Estimated by a model fitted to DFT

| formula | functional | work of separation [J m⁻²] |
|---|---|---|
| film of orthorhombic Li2PdO2(011) on triclinic Bi4O7(010) | ML-r²SCAN+rVV10 | 1 |